Output of a DFT surrogate for possibly hypothetical materials:

| Crystal | Symmetry | Theory | Estimated band gap [eV] |
|---|---|---|---|
| Ba14Sr3Mg7Fe7N23 | P61, hexagonal | ML-DFT-r2SCAN | 0.04 |